Neural-network predictions (not simulated directly):

ML-DFT-HSE06 run on Ga₂BiAsP₂O₁₂ (space group P3m1) finished: clamped-ion dielectric permittivity ε(∞) = 3.4
ML-DFT-HSE06 run on K₄PdSi₂S₈ (space group P1̄) finished: clamped-ion dielectric permittivity ε(∞) = 4.0
ML-DFT-HSE06 run on Ba₂FeScO₅ (space group Cmm2) finished: clamped-ion dielectric permittivity ε(∞) = 4.0
ML-DFT-HSE06 run on Mg₃HgSe₄ (space group P4̄3m) finished: clamped-ion dielectric permittivity ε(∞) = 5.1
ML-DFT-HSE06 run on Zn₂Ga₃AgSe₅S₄ (space group P2₁/c) finished: clamped-ion dielectric permittivity ε(∞) = 6.2
ML-DFT-HSE06 run on MoTeO₆ (space group R3̄) finished: clamped-ion dielectric permittivity ε(∞) = 5.7
ML-DFT-r2SCAN run on La2TiO5 (space group Cmc21) finished: clamped-ion dielectric permittivity ε(∞) = 4.1
ML-DFT-HSE06 run on Sr4CaS5 (space group I4/mmm) finished: clamped-ion dielectric permittivity ε(∞) = 4.2
ML-r²SCAN and r²SCAN+rVV10 run on AgC₄NH₃I (space group P1̄) finished: clamped-ion dielectric permittivity ε(∞) = 3.9
ML-DFT-HSE06 run on Cs₂TiGe₃O₉ (space group P6₃/m) finished: clamped-ion dielectric permittivity ε(∞) = 3.3
ML-DFT-HSE06 run on Sr₂CuZnF₈ (space group P1̄) finished: clamped-ion dielectric permittivity ε(∞) = 2.2
ML-DFT-HSE06 run on Ba₃Ca₃Mn₃Ga₂Te₁₂ (space group Cmcm) finished: clamped-ion dielectric permittivity ε(∞) = 7.0
ML-DFT-HSE06 run on Fr₂NaLaF₆ (space group Fm3̄m) finished: clamped-ion dielectric permittivity ε(∞) = 2.3
ML-DFT-HSE06 run on FrGdSn₂Hg₂S₆ (space group P2₁/c) finished: clamped-ion dielectric permittivity ε(∞) = 6.1
ML-DFT-HSE06 run on BaHfGeO₅ (space group C2/c) finished: clamped-ion dielectric permittivity ε(∞) = 3.4
ML-DFT-r2SCAN run on Na₆La₂Ti₂S₂O₁₁ (space group P1̄) finished: clamped-ion dielectric permittivity ε(∞) = 3.6